Estimates from a network trained on simulations for known or invented materials (not calculations)

YGa6 on 6H-SiC(000-1)
functional: ML-r²SCAN
specific interface energy γ_i: 1.42 J/m^2

Pt3Si/Ga2AsP(001)
functional: ML-r²SCAN
specific interface energy γ_i: 0.36 J/m^2

V/Ge(111)
functional: ML-r²SCAN
specific interface energy γ_i: 0.20 J/m^2

PtSn/AlN(10-10)
functional: ML-r²SCAN
specific interface energy γ_i: 2.30 J/m^2